Predictions of a model fitted to DFT for materials that may not exist (not first-principles results).

When W(110) on AlF3(01−12) (rhombohedral trifluoride structure) is calculated with ML-r2SCAN+rVV10 (remark: this method failed a lab check), the work of separation (WoS) is 0.72 J/m². When Cd2CuMg (space group P2/m) is calculated with ML-DFT (r2SCAN) (remark: without LO-TO splitting), the highest-frequency Γ mode without LO–TO splitting is 239 1/cm. When Mn3Hg2B4 (space group P-3m1) is calculated with ML-r2SCAN+rVV10, the predicted band gap is 0.00 eV. We ran ML-DFT (r2SCAN) on Ru2P on BeTe(001) and found that its specific interfacial energy is 1.06 J/m².